A fitted model's guesses

When the K(110)/B-terminated ScB₂(0001) (aluminium diboride structure) interface is calculated with ML-r2SCAN+rVV10 (remark: this method failed a lab check), the work of adhesion (at most twice the metal's surface energy) is 0.26 J/m².
When the Cu₃Au(111)/B-terminated Ta₂B(001) (CuAl2 structure) interface is calculated with ML-r2SCAN+rVV10 (remark: this method failed a lab check), the work of adhesion (at most twice the metal's surface energy) is 3.3 J/m².
We ran ML-r2SCAN+rVV10 on the Rh(001)/ScPO₄(100) (zircon structure) interface (remark: this method failed a lab check) and found that its work of adhesion (at most twice the metal's surface energy) is 1.0 J/m².
We ran ML-r2SCAN+rVV10 on the Au(111)/AlN(101̄0) (wurtzite structure) interface (remark: this method failed a lab check) and found that its work of adhesion (at most twice the metal's surface energy) is 1.8 J/m².
When the RuAl(110)/OsO₂(101) (rutile structure) interface is calculated with ML-r2SCAN+rVV10 (remark: this method failed a lab check), the work of adhesion (at most twice the metal's surface energy) is 3.0 J/m².
When the Cu(111)/VN(110) (rock salt structure) interface is calculated with ML-r2SCAN+rVV10 (remark: this method failed a lab check), the work of adhesion (at most twice the metal's surface energy) is 2.8 J/m².
We ran ML-r2SCAN+rVV10 on the Pt(001)/BaWO₄(101) (scheelite structure) interface (remark: this method failed a lab check) and found that its work of adhesion (at most twice the metal's surface energy) is 0.7 J/m².
We ran ML-r2SCAN+rVV10 on La(001) on MoSi2(110) (molybdenum disilicide structure) (remark: this method failed a lab check) and found that its work of adhesion (at most twice the metal's surface energy) is 1.7 J/m².
When the K(110)/YB₆(111) (calcium hexaboride structure) interface is calculated with ML-r2SCAN+rVV10 (remark: this method failed a lab check), the work of adhesion (at most twice the metal's surface energy) is 0.26 J/m².
We ran ML-r2SCAN+rVV10 on the Ce(001)/MgGa₂O₄(001) (spinel structure) interface (remark: this method failed a lab check) and found that its work of adhesion (at most twice the metal's surface energy) is 1.6 J/m².
We ran ML-r2SCAN+rVV10 on the Rh(111)/YTaO₄(010) (M′-fergusonite structure) interface (remark: this method failed a lab check) and found that its work of adhesion (at most twice the metal's surface energy) is 0.9 J/m².
We ran ML-r2SCAN+rVV10 on Bi(0001) on Ti-ended Ti5Si3(10−11) (Mn5Si3 structure) (remark: this method failed a lab check) and found that its work of adhesion (at most twice the metal's surface energy) is 0.6 J/m².